Machine-learning estimates, not calculations

crystal & symmetry & case & method & result \\
\hline
monoclinic gallia & - & Ti_Ga-K_Ga pair & estimated DFT-HSE06 & complex binding energy for neutral defects (energy cost of separating the pair) 2.96 eV \\
baddeleyite-type hafnium dioxide & - & Co_i-In_Hf pair & ML-estimated DFT-HSE06 & complex binding energy for (In_Hf-Co_i)^+ from In_Hf^- + Co_i^2+ (energy cost of separating the pair) 0.78 eV \\
3C-carborundum & F-43m & Sn_C-Sn_C pair & ML-estimated DFT-HSE06 & complex binding energy for (Sn_C-Sn_C)^+ from Sn_C^0 + Sn_C^+ (energy cost of separating the pair) 0.06 eV \\